ML estimates for possibly hypothetical materials

trigonal MoCoYO$_6$ (P-31c) by ML-HSE06 => predicted band gap 3.16 eV
Pt3B2Bi (Im-3m) by ML-r²SCAN => shear modulus 27.7 GPa